Machine-learning estimates, not calculations

We ran ML-predicted HSE06 on N on O's site next to a vacancy of Si in alpha-quartz SiO2 in P3221 (remark: shallow levels aren't counted) and found that its transition level ε(0/−1) measured from the VBM is 3.77 eV.

We ran ML-HSE06 on a complex of Na in an interstitial position and Na in an interstitial position in zinc-blende BN (remark: shallow levels aren't counted) and found that its transition level ε(+2/+1) measured from the VBM is 4.54 eV.